A fitted model's guesses for real and hypothetical materials (not first-principles results):

According to ML-HSE06, on the structure from r2SCAN, monoclinic CsNb(PO4)2 in C2/m has an ε∞ (HSE06) of 2.76. According to ML-r2SCAN with hybrid band edges, amorphous P0.8Zr0.2O2.4 on 4H-SiC (remark: a learned potential made the glass; this method failed a lab check) has a conduction-band offset ΔEc (P0.8Zr0.2O2.4 relative to 4H-SiC) of 3.77 eV. At the ML-HSE06 level, rhombohedral Rb2MgSi4B4 in R3 shows an estimated band-gap energy of 1.12 eV. At the ML-r2SCAN+rVV10 level, amorphous Si27Ge31Te42 (remark: a learned potential made the glass) shows a Young's modulus of elasticity of 35.7 GPa.